Compound  Method  Remark  Schottky barrier to the conduction band [eV]
Ti$_{3}$SiC$_{2}$(0001) (P6$_{3}$/mmc) contact to PbSe(111) (Fm$\bar{3}$m)  ML-r2SCAN+rVV10 with HSE06 band edges  this method failed a lab check  -0.5